Machine-learning estimates, not calculations

K-terminated KMgF3(001) (cubic perovskite structure) covered by Au(001) was studied in estimated r2SCAN+rVV10 (remark: this method failed a lab check: a work of adhesion's change between two substrates), where its work of separation W_sep equals 0.37 J/m^2.

Within estimated r2SCAN+rVV10, hexagonal Mg(10-11) deposited on β-Mo2N(100) is found to have a work of separation W_sep of 2.56 J/m^2.

Within estimated r2SCAN+rVV10, P-3m1 ZrTe2(0001) on F-43m SiC(111)A (remark: this method failed a lab check: work of separation) is found to have a work of separation W_sep of 0.74 J/m^2.

Within estimated r2SCAN+rVV10, AuCu3-type TmIn3(100) deposited on tetragonal CdZnTe2(100) [zincblende (110)] (remark: this method failed a lab check: work of separation) is found to have a work of separation W_sep of 0.95 J/m^2.

P43212 SiO2(100) on R-3m Bi2Te2S(0001) was studied in estimated r2SCAN+rVV10, where its work of separation W_sep equals 0.64 J/m^2.

hexagonal LiO(0001) deposited on tetragonal CuAlSe2(110) was studied in estimated r2SCAN+rVV10, where its work of separation W_sep equals 0.6 J/m^2.

Within estimated r2SCAN+rVV10, CaTiO3(100) (orthorhombic perovskite structure) covered by Rh(111) (remark: this method failed a lab check: a work of adhesion's change between two substrates) is found to have a work of separation W_sep of 1.16 J/m^2.

Na(110) on In2O3(11−20) (corundum structure) was studied in estimated r2SCAN+rVV10 (remark: this method failed a lab check: a work of adhesion's change between two substrates), where its work of separation W_sep equals 1.49 J/m^2.

B20 PdGa(100) deposited on tetragonal NbAs(103) was studied in estimated r2SCAN+rVV10, where its work of separation W_sep equals 1.7 J/m^2.

tetragonal Pt3Ge(112) deposited on tetragonal Cu2ZnSnSe4(100) was studied in estimated r2SCAN+rVV10 (remark: this method failed a lab check: work of separation), where its work of separation W_sep equals 1.67 J/m^2.

cubic FeS2(100) deposited on tetragonal ZnGeP2(100) was studied in estimated r2SCAN+rVV10, where its work of separation W_sep equals 1.18 J/m^2.

Within estimated r2SCAN+rVV10, cubic NaCl(100) deposited on tetragonal WO3(001) is found to have a work of separation W_sep of 0.23 J/m^2.